Estimated by a model fitted to DFT

compound	functional	remark	result
Im-3m Fe(111) on P21/m TiS3(001)	ML-predicted r2SCAN+rVV10	this method failed a lab check: work of separation	interface separation energy 2.23 J m-2
P63/m Nb3Se4(10-10) on Fm-3m Rh(111)	ML-predicted r2SCAN+rVV10	-	interface separation energy 2.18 J m-2
cubic TiIr3(110)/tetragonal InGaSb2(100) [zincblende (110)]	ML-predicted r2SCAN+rVV10	this method failed a lab check: work of separation	interface separation energy 2.95 J m-2
Pnma NiSi(011) on Cmc21 MoP2(010)	ML-predicted r2SCAN+rVV10	-	interface separation energy 2.84 J m-2
trigonal Cs2PtC2(11-20)/hexagonal AlN(11-20)	ML-predicted r2SCAN+rVV10	-	interface separation energy 0.71 J m-2
orthorhombic AlInN2(100) [wurtzite (11-20)]/trigonal ThCu2P2(10-11)	ML-predicted r2SCAN+rVV10	-	interface separation energy 1.68 J m-2
Sr-terminated orthorhombic perovskite-structured SrZrO3(010)–Al(001) interface	ML-predicted r2SCAN+rVV10	this method failed a lab check: a work of adhesion's change between two substrates	work of interfacial separation per unit area 1.06 J m-2
monoclinic Nb2Se(100)/trigonal TiTe2(0001)	ML-predicted r2SCAN+rVV10	-	interface separation energy 0.85 J m-2
tetragonal NbTe4(111)/monoclinic Te2O5(10-1)	ML-predicted r2SCAN+rVV10	this method failed a lab check: work of separation	interface separation energy 0.87 J m-2
C15 PrMg2(110)/orthorhombic BaPbO3(100)	ML-predicted r2SCAN+rVV10	this method failed a lab check: work of separation	interface separation energy 4.26 J m-2
orthorhombic Ta3N5(001)/β-BaCu4S3(010)	ML-predicted r2SCAN+rVV10	-	interface separation energy 1.22 J m-2
F-43m TmNiSb(110) on R3m RbIO3(11-20)	ML-predicted r2SCAN+rVV10	-	interface separation energy 2.27 J m-2
orthorhombic AuSn4(110)/hexagonal AuSn(10-11)	ML-predicted r2SCAN+rVV10	-	interface separation energy 1.2 J m-2
Im-3m Fe(110) on Fm-3m HgF2(110)	ML-predicted r2SCAN+rVV10	this method failed a lab check: work of separation	interface separation energy 2.59 J m-2
Fm-3m Ag(100) on Im-3m W(111)	ML-predicted r2SCAN+rVV10	-	interface separation energy 2.87 J m-2
orthorhombic ZrPtGe(001)/hcp Er(10-11)	ML-predicted r2SCAN+rVV10	-	interface separation energy 3.63 J m-2
orthorhombic Co2Si(001)/orthorhombic Sr2PdO3(001)	ML-predicted r2SCAN+rVV10	this method failed a lab check: work of separation	interface separation energy 1.57 J m-2
I41md TaAs(101) on Fd-3m LiZn(110)	ML-predicted r2SCAN+rVV10	-	interface separation energy 2.28 J m-2
fluorite-type NiSi2(111)/monoclinic MgGeO3(11-1)	ML-predicted r2SCAN+rVV10	this method failed a lab check: work of separation	interface separation energy 1.43 J m-2
orthorhombic RbO(011)/tetragonal BaTe3(101)	ML-predicted r2SCAN+rVV10	-	interface separation energy 0.28 J m-2
C40 NbGe2(10-10)/triclinic HfZrO4(101) [baddeleyite (-101)]	ML-predicted r2SCAN+rVV10	this method failed a lab check: work of separation	interface separation energy 1.81 J m-2
orthorhombic W2C(010)/orthorhombic CuTe(001)	ML-predicted r2SCAN+rVV10	-	interface separation energy 1.64 J m-2
CsCl-type TbZn(110)/bcc Mo(100)	ML-predicted r2SCAN+rVV10	-	interface separation energy 3.66 J m-2
Pnma Nb2C(100) on Ccce AuSn4(001)	ML-predicted r2SCAN+rVV10	-	interface separation energy 2.6 J m-2
tetragonal PdHg(101)/rhombohedral KPrO2(0001)	ML-predicted r2SCAN+rVV10	this method failed a lab check: work of separation	interface separation energy 0.5 J m-2
pyrochlore Bi2Ru2O7(100)/L12 Ni3Si(100)	ML-predicted r2SCAN+rVV10	-	interface separation energy 2.49 J m-2
tetragonal BaNb4O6(001)/hexagonal Ru(10-11)	ML-predicted r2SCAN+rVV10	-	interface separation energy 2.28 J m-2
AlB2-type YSi2(10-10)/L12 CuAu3(100)	ML-predicted r2SCAN+rVV10	-	interface separation energy 3.27 J m-2
orthorhombic CoGe2(111)/fcc Rh(100)	ML-predicted r2SCAN+rVV10	-	interface separation energy 4.48 J m-2
TiSi2(010) [Cmcm]/L10 NbIr(101)	ML-predicted r2SCAN+rVV10	-	interface separation energy 4.47 J m-2
P63/mmc Cd(0001) on R-3m CsICl2(11-20)	ML-predicted r2SCAN+rVV10	this method failed a lab check: work of separation	interface separation energy 0.29 J m-2
Pm-3m ZrRh3(111) on Fm-3m Yb(110)	ML-predicted r2SCAN+rVV10	-	interface separation energy 2.64 J m-2